{"compound": "non-crystalline Te-Si-Ge (28 at.% Si and 9 at.% Ge, balance Te)", "method": "ML-r2SCAN+D3", "remark": "a learned potential made the glass", "energy of formation [eV/atom]": 0.0}
{"compound": "non-crystalline Si20.5Ta13.7O46.7N19.1", "method": "ML-DFT-r2SCAN", "remark": "a learned potential made the glass", "energy of formation [eV/atom]": -2.3}